formula, theory, remark, result
GaN with an a-Zn0.7Zr0.3O1.3 overlayer, ML-r²SCAN with hybrid band edges, a learned potential made the glass; this method failed a lab check, ΔEc (Zn0.7Zr0.3O1.3 minus GaN) 0.32 eV
4H-SiC with an a-N0.8Nd0.2O2.3 overlayer, ML-r²SCAN with hybrid band edges, a learned potential made the glass; this method failed a lab check; 4f levels left out, ΔEc (N0.8Nd0.2O2.3 minus 4H-SiC) 1.71 eV
WSe2 monolayer with an a-Si0.6Nb0.4O2.2 overlayer, ML-r²SCAN with hybrid band edges, a learned potential made the glass; this method failed a lab check, ΔEc (Si0.6Nb0.4O2.2 minus WSe2) 0.15 eV
GaN with an a-As0.6Al0.4O2.1 overlayer, ML-r²SCAN with hybrid band edges, a learned potential made the glass; this method failed a lab check, ΔEc (As0.6Al0.4O2.1 minus GaN) 2.03 eV
amorphous Be0.7Dy0.3O1.15 on GaN, ML-r²SCAN with hybrid band edges, a learned potential made the glass; this method failed a lab check; 4f levels left out, ΔEc (Be0.7Dy0.3O1.15 minus GaN) 2.21 eV
WS2 monolayer with an a-Ta0.7Ti0.3O2.35 overlayer, ML-r²SCAN with hybrid band edges, a learned potential made the glass; this method failed a lab check, ΔEc (Ta0.7Ti0.3O2.35 minus WS2) 0.45 eV
GaN with an a-Ga0.8Zr0.2O1.6 overlayer, ML-r²SCAN with hybrid band edges, a learned potential made the glass; this method failed a lab check, ΔEc (Ga0.8Zr0.2O1.6 minus GaN) 0.73 eV
4H-SiC with an a-Pr0.7In0.3O1.5 overlayer, ML-r²SCAN with hybrid band edges, a learned potential made the glass; this method failed a lab check; 4f levels left out, ΔEc (Pr0.7In0.3O1.5 minus 4H-SiC) -0.92 eV
SiGe3 with an a-La0.8Al0.2O1.5 overlayer, ML-r²SCAN with hybrid band edges, a learned potential made the glass; this method failed a lab check, ΔEc (La0.8Al0.2O1.5 minus SiGe3) 2.64 eV
AlGaAs2 with an a-Zn0.6Zr0.4O0.85N0.37 overlayer, ML-r²SCAN with hybrid band edges, a learned potential made the glass; this method failed a lab check, ΔEc (Zn0.6Zr0.4O0.85N0.37 minus AlGaAs2) 0.00 eV
amorphous Lu0.5Sr0.5O0.91N0.23 on SiGe, ML-r²SCAN with hybrid band edges, a learned potential made the glass; this method failed a lab check, ΔEc (Lu0.5Sr0.5O0.91N0.23 minus SiGe) 1.25 eV
GaN with an a-AlSmO3 overlayer, ML-r²SCAN with hybrid band edges, a learned potential made the glass; this method failed a lab check; 4f levels left out, ΔEc (AlSmO3 minus GaN) 1.88 eV
amorphous Rh0.9Si0.1O1.55 on Ga2AsSb, ML-r²SCAN with hybrid band edges, a learned potential made the glass; this method failed a lab check, ΔEc (Rh0.9Si0.1O1.55 minus Ga2AsSb) 1.17 eV
4H-SiC with an a-Er2Si2O7 overlayer, ML-r²SCAN with hybrid band edges, a learned potential made the glass; this method failed a lab check; 4f levels left out, ΔEc (Er2Si2O7 minus 4H-SiC) 1.58 eV
GaN with an a-Tb0.6Zn0.4O1.3 overlayer, ML-r²SCAN with hybrid band edges, a learned potential made the glass; this method failed a lab check; 4f levels left out, ΔEc (Tb0.6Zn0.4O1.3 minus GaN) 0.56 eV
4H-SiC with an a-Lu0.6Mg0.4O1.3 overlayer, ML-r²SCAN with hybrid band edges, a learned potential made the glass; this method failed a lab check, ΔEc (Lu0.6Mg0.4O1.3 minus 4H-SiC) 0.00 eV